Estimates for ideal, clean interfaces

| compound | theory | remark | work of separation [J/m²] |
|---|---|---|---|
| hexagonal Pt2Ge(11-21) on an orthorhombic ZrSi(001) substrate | estimated r²SCAN+rVV10 | - | 3.65 |
| cubic ScS(100) on an orthorhombic Sn2S3(001) substrate | estimated r²SCAN+rVV10 | this method failed a lab check: work of separation | 0.85 |